# A fitted model's guesses (not calculations)

Calculations on Ga1 La1 Pd1 Sn1 in Cmcm with ML-DFT (r2SCAN) yield a width of hyperbolic range of 0.000 eV.